Predictions of a model fitted to DFT for known or invented materials (not simulated directly)

We ran ML-r²SCAN+rVV10 with HSE06 band edges on the orthorhombic YGe (001)/orthorhombic HfGeTe4 (010) contact (remark: this method failed a lab check) and found that its electron barrier is 0.3 eV.